Output of a DFT surrogate for possibly hypothetical materials (not first-principles results):

When SrAcMgAsO6 (space group P4/nmm) is calculated with ML-HSE06, the ε∞ is 3.7. We ran ML-r²SCAN on monoclinic La2OSe2 (space group P21/c) and found that its electronic dielectric permittivity εel (r2SCAN meta-GGA) is 6.4.